At the ML-r²SCAN+rVV10 with HSE06 band edges level, the YF$_{3}$(010) (β-YF3 type)–V(110) interface shows an electron barrier of 3.3 eV.
At the ML-r²SCAN+rVV10 level, K$_{5}$Li$_{4}$Hg$_{3}$Sb$_{12}$As$_{2}$ (P1) (temperature: 300) shows a mean lattice thermal conductivity with one isotope of each element at 300 K by the Boltzmann equation in r2SCAN of 0.4 W/(m K).
At the ML-r²SCAN+rVV10 level, 2L-SiAs$_{2}$S$_{6}$ (remark: this method failed a lab check) shows a work of separation of 0.26 J/m².
At the ML-r²SCAN+rVV10 with HSE06 band edges level, R-3m MgCN2(01-12) on I-42d CuGaSe2(101) shows a valence offset (film less substrate) of -1.5 eV.